# Properties predicted by machine learning for real and hypothetical materials (not calculations)

Task: estimate the ML-r2SCAN+rVV10 with HSE06 band edges result for antimony selenide (100) with a Ti2InN (0001) overlayer (remark: this method failed a lab check).
Answer: n-type barrier height 0.72 eV

Task: estimate the ML-r2SCAN+rVV10 with HSE06 band edges result for Ba3P2O8 (0001) with a Cu2SnTe3 (101) overlayer (remark: this method failed a lab check).
Answer: n-type barrier height 4.81 eV

Q: What does ML-r2SCAN+rVV10 with HSE06 band edges give for R-3m PtCoO2(0001) on F-43m InAs(110), fit 2 (remark: this method failed a lab check)?
A: The n-type barrier height is -0.39 eV.

Task: estimate the ML-r2SCAN+rVV10 with HSE06 band edges result for CaZn2As2 (0001) with a rhodium (110) overlayer (remark: this method failed a lab check).
Answer: n-type barrier height 0.76 eV

Q: What does ML-r2SCAN+rVV10 with HSE06 band edges give for P63/mmc Re(10-10) on I-42d AgAlSe2(103) (remark: this method failed a lab check)?
A: The n-type barrier height is 0.97 eV.

Task: estimate the ML-r2SCAN+rVV10 with HSE06 band edges result for barium iodide (001) with a Mo3B2 (110) overlayer (remark: this method failed a lab check).
Answer: n-type barrier height 1.08 eV

Q: What does ML-r2SCAN+rVV10 with HSE06 band edges give for beryllium sulfide (110) with a CuAu (001) overlayer (remark: this method failed a lab check)?
A: The n-type barrier height is 1.52 eV.

Q: What does ML-r2SCAN+rVV10 with HSE06 band edges give for Im-3m Nb(100) on Ama2 Sr2GeSe4(010), fit 2 (remark: this method failed a lab check)?
A: The n-type barrier height is 0.53 eV.

Q: What does ML-r2SCAN+rVV10 with HSE06 band edges give for silver gallium selenide (101) with a Zr5Te4 (110) overlayer (remark: this method failed a lab check)?
A: The n-type barrier height is 0.24 eV.

Q: What does ML-r2SCAN+rVV10 with HSE06 band edges give for dicalcium silicate (100) with an iridium oxide (110) overlayer (remark: this method failed a lab check)?
A: The n-type barrier height is 3.93 eV.

Task: estimate the ML-r2SCAN+rVV10 with HSE06 band edges result for palladium thiophosphate (0001) with a hexagonal carbon (0001) overlayer (remark: this method failed a lab check).
Answer: n-type barrier height 0.34 eV

Q: What does ML-r2SCAN+rVV10 with HSE06 band edges give for magnesium tantalate (100) with a gold (110) overlayer (remark: this method failed a lab check)?
A: The n-type barrier height is 0.78 eV.

Task: estimate the ML-r2SCAN+rVV10 with HSE06 band edges result for P6/mmm YCu5(10-10) on Pmn21 Cu2ZnSiS4(010) (remark: this method failed a lab check).
Answer: n-type barrier height 1.22 eV

Task: estimate the ML-r2SCAN+rVV10 with HSE06 band edges result for Fd-3m LaRu2(111) on P21/c NdCuS2(110) (remark: this method failed a lab check; 4f levels left out).
Answer: n-type barrier height 0.50 eV

Task: estimate the ML-r2SCAN+rVV10 with HSE06 band edges result for Cmcm TiSi2(001) on P21/m TiS3(001) (remark: this method failed a lab check).
Answer: n-type barrier height 0.19 eV

Q: What does ML-r2SCAN+rVV10 with HSE06 band edges give for Fm-3m Ag(100) on Pnma BeAl2O4(010) (remark: this method failed a lab check)?
A: The n-type barrier height is 3.75 eV.

Q: What does ML-r2SCAN+rVV10 with HSE06 band edges give for silicon carbide (100) (F-43m) with a LuRh2 (110) overlayer (remark: this method failed a lab check)?
A: The n-type barrier height is 0.55 eV.

Q: What does ML-r2SCAN+rVV10 with HSE06 band edges give for barium germanate (001) with a TiRu (110) overlayer (remark: this method failed a lab check)?
A: The n-type barrier height is 0.31 eV.

Task: estimate the ML-r2SCAN+rVV10 with HSE06 band edges result for Rb2PtC2 (10-10) with a calcium (111) overlayer (remark: this method failed a lab check).
Answer: n-type barrier height 0.80 eV

Task: estimate the ML-r2SCAN+rVV10 with HSE06 band edges result for magnesium oxide (100) with a tungsten ditelluride (001) overlayer (remark: this method failed a lab check).
Answer: n-type barrier height 4.80 eV

Q: What does ML-r2SCAN+rVV10 with HSE06 band edges give for ZnPdF6 (01-12) with a titanium monosilicide (110) overlayer (remark: this method failed a lab check)?
A: The n-type barrier height is 0.70 eV.

Task: estimate the ML-r2SCAN+rVV10 with HSE06 band edges result for silver aluminate (10-10) with a niobium (110) overlayer (remark: this method failed a lab check).
Answer: n-type barrier height 0.81 eV

Q: What does ML-r2SCAN+rVV10 with HSE06 band edges give for VFeSb (110) with a LaCu2 (10-10) overlayer (remark: this method failed a lab check)?
A: The n-type barrier height is 0.67 eV.

Q: What does ML-r2SCAN+rVV10 with HSE06 band edges give for trigonal silicon nitride (10-10) with a LaZn (110) overlayer (remark: this method failed a lab check)?
A: The n-type barrier height is 3.55 eV.

Task: estimate the ML-r2SCAN+rVV10 with HSE06 band edges result for C2/m TiO(201) on P-3m1 PtS2(0001) (remark: this method failed a lab check).
Answer: n-type barrier height 0.67 eV

Q: What does ML-r2SCAN+rVV10 with HSE06 band edges give for rhombohedral indium oxide (0001) with a platinum silicide (101) overlayer, coincidence cell 3 (remark: this method failed a lab check)?
A: The n-type barrier height is -0.26 eV.

Q: What does ML-r2SCAN+rVV10 with HSE06 band edges give for InGaN2 (100) [wurtzite (11-20)] with a copper (111) overlayer (remark: this method failed a lab check)?
A: The n-type barrier height is 0.21 eV.

Q: What does ML-r2SCAN+rVV10 with HSE06 band edges give for cubic cadmium sulfide (110) with a ruthenium (10-10) overlayer, coincidence cell 2 (remark: this method failed a lab check)?
A: The n-type barrier height is -0.07 eV.

Task: estimate the ML-r2SCAN+rVV10 with HSE06 band edges result for Li2PdO2 (011) with a palladium silicide (10-10) overlayer (remark: this method failed a lab check).
Answer: n-type barrier height 1.19 eV

Q: What does ML-r2SCAN+rVV10 with HSE06 band edges give for P6/mmm ThIr5(10-10) on F-43m AlP(110) (remark: this method failed a lab check)?
A: The n-type barrier height is 0.68 eV.

Q: What does ML-r2SCAN+rVV10 with HSE06 band edges give for aluminum nitride (0001)B with a triiron silicide (111) overlayer, coincidence cell 2 (remark: this method failed a lab check)?
A: The n-type barrier height is 2.30 eV.

Q: What does ML-r2SCAN+rVV10 with HSE06 band edges give for Ba3P2O8 (0001) with a trititanium aluminide (20-21) overlayer (remark: this method failed a lab check)?
A: The n-type barrier height is 1.88 eV.